Learned estimates of DFT results for materials that may not exist

B in Co at 800 K
functional: ML-r²SCAN
intergranular segregation free energy: -1.43 eV